Machine-learning estimates, not calculations

With ML-hybrid DFT (HSE06), we obtain for the Ga–P complex (Ga_Sr–P_Sr) in antiferrodistortive SrTiO3 a binding energy (positive if they attract) (between neutral defects) of 0.53 eV.